# Neural-network predictions for possibly hypothetical materials (not first-principles results)

compound & functional & remark & n-type Schottky barrier [eV] \\
\hline
F-43m NiMnSb(111) on C2/c LaNbO4(010), fit 2 & ML-r²SCAN+rVV10 with HSE06 band edges & this method failed a lab check & 0.69 \\
Ti2AlN (0001) [P6_3/mmc]/MnSe (100) [Fm-3m] & ML-r²SCAN+rVV10 with HSE06 band edges & this method failed a lab check & 0.55 \\